orthorhombic MnPtO4 (Pnc2), at 300 K / ML-r2SCAN+U / median vg (heat carriers): 3.42 km s⁻¹
ZnAuF6 (P21/c), at 300 K / ML-DFT-r2SCAN / median vg (heat carriers): 2.19 km s⁻¹
NpF4 (C2/c), at 300 K / ML-DFT-r2SCAN / median vg (heat carriers): 2.30 km s⁻¹
orthorhombic GePBr (Pnma), at 300 K / ML-r2SCAN+rVV10 / median vg (heat carriers): 1.71 km s⁻¹
tetragonal RbKSe (P42/nmc), at 300 K / ML-r2SCAN+rVV10 / median vg (heat carriers): 1.56 km s⁻¹
ThAs2S6 (P42/m), at 300 K / ML-r2SCAN+rVV10 / median vg (heat carriers): 1.69 km s⁻¹
SrBr2 (P-3m1), at 300 K / ML-r2SCAN+rVV10 / median vg (heat carriers): 1.56 km s⁻¹
trigonal Rb3PaU2O9 (P-3m1), at 300 K / ML-DFT-r2SCAN / median vg (heat carriers): 2.51 km s⁻¹
Cd4MnTe5 (I-4), at 300 K / ML-r2SCAN+rVV10 / median vg (heat carriers): 1.65 km s⁻¹
CdHBr (P4/nmm), at 300 K / ML-r2SCAN+rVV10 / median vg (heat carriers): 1.58 km s⁻¹
triclinic Mg3Al2ZnSe6S (P-1), at 300 K / ML-r2SCAN+rVV10 / median vg (heat carriers): 2.24 km s⁻¹
cubic Sr3PF3 (I4132), at 300 K / ML-r2SCAN+rVV10 / median vg (heat carriers): 2.38 km s⁻¹
monoclinic SSe5 (P21/m), at 300 K / ML-r2SCAN+rVV10 / median vg (heat carriers): 1.43 km s⁻¹
rhombohedral dysprosium oxyfluoride (DyOF) (R-3m), at 300 K / ML-DFT-r2SCAN / median vg (heat carriers): 2.78 km s⁻¹
tetragonal LiZn2InS4 (I-4), at 300 K / ML-DFT-r2SCAN / median vg (heat carriers): 2.49 km s⁻¹
rhombohedral RaCaTe2 (R-3m), at 300 K / ML-r2SCAN+rVV10 / median vg (heat carriers): 1.56 km s⁻¹